Estimates from a network trained on simulations for known or invented materials.

At the ML-r2SCAN+rVV10 with HSE06 band edges level, the Ni(111)–1L ZrS₂ interface (remark: this method failed a lab check) shows an n-type Schottky barrier height of 0.47 eV.
According to ML-HSE06 with spin–orbit coupling, the interface of In₀.₇₅Al₀.₂₅As₀.₃₁₂₅P₀.₁₂₅Sb₀.₅₆₂₅ with HgMgSe (18.75% Hg) on a (001) GaSb substrate (remark: this method failed a lab check) has a CBO (Hg₀.₁₈₇₅Mg₀.₈₁₂₅Se − In₀.₇₅Al₀.₂₅As₀.₃₁₂₅P₀.₁₂₅Sb₀.₅₆₂₅) of 0.08 eV.
According to ML-r2SCAN+rVV10, amorphous Mo83Hf17 oxide (remark: a learned potential made the glass) has an energy of formation ΔE_f of -2.48 eV per atom.
According to an ML model of a dielectric-dependent hybrid with spin–orbit coupling, the interface of β-(Al₀.₆₂₅Ga₀.₃₇₅)₂O₃ with β-(Al₀.₂₅Ga₀.₇₅)₂O₃ on a (010) β-Ga₂O₃ substrate (remark: this method failed a lab check) has a VBO (β-Al₁.₂₅Ga₀.₇₅O₃ − β-Al₀.₅Ga₁.₅O₃) of -0.14 eV.
At the ML-DFT (r2SCAN) level, Ti₃Mo₃Ge₂ (No. 155) shows a formation enthalpy of -0.41 eV per atom.
According to ML-DFT (r2SCAN), LaCeO₂Se (No. 15) has a direction-averaged coefficient of linear thermal expansion (CLTE) at 300 K of 9.9 ×10⁻⁶ K⁻¹.
At the ML-r2SCAN with HSE06's shift level, amorphous Zn68Ge17W15 oxide (remark: a learned potential made the glass; this method failed a lab check) shows a predicted E_g (Tauc) of 3.64 eV.
According to ML-r2SCAN+rVV10, silicon hafnium calcium oxide glass (Si₀.₅Hf₀.₄₁Ca₀.₀₉O₁.₉₁) (remark: a learned potential made the glass) has an energy of formation ΔE_f of -3.30 eV per atom.
At the ML-r2SCAN and r2SCAN+rVV10 level, Ca₃TeS₂ (No. 164) shows a static relative permittivity of 11.3.
According to ML-HSE06 with spin–orbit coupling, InAs0.9375P0.0625/In0.6875Ga0.3125As on GaSb(001) (remark: this method failed a lab check) has a CBO (In₀.₆₈₇₅Ga₀.₃₁₂₅As − InAs₀.₉₃₇₅P₀.₀₆₂₅) of -0.01 eV.
At the ML-r2SCAN+rVV10 level, CuAu(101) on Li2O(111) (antifluorite structure) (remark: this method failed a lab check) shows a separation work of 0.65 J m⁻².
According to ML-r2SCAN+rVV10, TaAl₃Cr₃Se₁₁ (No. 1) has a m_h of 2.79 m_0.
According to ML-DFT (r2SCAN), RuTeS (No. 31) has an optical dielectric constant calculated with r2SCAN of 16.4.
At the ML-DFT (r2SCAN) level, MgHfPdAs (F-43m) shows a predicted E_g of 0.00 eV.
At the ML-r2SCAN with HSE06's shift level, amorphous Si58Al23Ca19 oxide (remark: a learned potential made the glass; this method failed a lab check) shows a predicted E_g (Tauc) of 6.69 eV.
According to ML-r2SCAN and r2SCAN+rVV10, Sr2ZnSnS5 (P-1) has a static relative permittivity of 14.9.